Estimated by a model fitted to DFT

- film of Ca₃GeO(110) on cubic C(111): surrogate r²SCAN+rVV10 interfacial work of separation 2.66 J/m^2
- film of ScSi(010) on Si(100): surrogate r²SCAN+rVV10 (remark: this method failed a lab check: work of separation) interfacial work of separation 2.92 J/m^2
- film of Ir(111) on Ca₃SiO(100): surrogate r²SCAN+rVV10 (remark: this method failed a lab check: work of separation) interfacial work of separation 2 J/m^2
- Pm-3m YZn(100) on Fm-3m SnTe(110): surrogate r²SCAN+rVV10 (remark: this method failed a lab check: work of separation) interfacial work of separation 2.13 J/m^2
- film of Hf₅Al₃N(101̄0) on BiInO₃(100): surrogate r²SCAN+rVV10 (remark: this method failed a lab check: work of separation) interfacial work of separation 3.28 J/m^2
- film of YbSi₂(101̄1) on Ti₅Se₄(100): surrogate r²SCAN+rVV10 interfacial work of separation 0.73 J/m^2
- film of NbRh₃(111) on Co₂MnGa(100): surrogate r²SCAN+rVV10 interfacial work of separation 4.98 J/m^2
- film of tetragonal MoO₂(100) on ZrH₂(101): surrogate r²SCAN+rVV10 interfacial work of separation 2.18 J/m^2